Estimates for ideal, clean interfaces

ML-r²SCAN+rVV10 gives Imm2 Cu2SnTe3(010) on Pm-3m NbRh3(110) an interfacial work of separation of 2.5 J/m².